Estimates, from a fitted model

# ML-estimated band gap [electronvolts]; ML-estimated melting point T_m [K]; ML-estimated modulus of compression [gigapascals]
Hg0.3Zn0.7Se 1.34 1400 60
Sr10Ge16(B2O17)3 5.27 1600 102
Al15Ti5Y3O37 3.50 1900 185
In3K3Si7Se20 2.41 990 23.1
Hg0.82Mn0.18S 1.57 980 48.3
TiCo0.62Ni0.38O3 2.23 1800 179
ZnAs0.6Sb1.4O6 3.52 1400 179
AuBe2F2NaO3 2.78 1100 63
VRb2KCl6 2.47 880 18.0
BaTi0.58Zr0.42O3 3.21 2400 150
Li2ZnSnSe3.2S0.8 2.13 1100 38.7
BiLiSe2 0.21 1100 40.4
Ti0.99H0.01O2 3.19 2100 209
Sr2Yb0.03Y0.97Ag5S6 2.01 1400 60
Na2SiB2S6 3.59 840 22.0
Nd2Na4C5O15 5.98 1100 63
Nb2BeO6 3.65 1800 176
PbH9C4Br3 2.97 380 10.6
Pr2FeTi0.95Sn0.05O6 [P21/c] 0.85 2000 158
AgCu2TaSe4 2.27 1200 32.0
KAu0.94Al0.06I4 1.28 560 11.7
ZnTbKSe3 2.47 1400 30.1
Fe3Ho5SO15 2.25 1800 161
Fe2ScPrS6 0.61 1400 72